Surrogate-model predictions

La2BiO2 (103)/Ge (110)
functional: ML-predicted r²SCAN+rVV10
remark: this method failed a lab check: work of separation
work of separation W_sep: 1.2 J/m²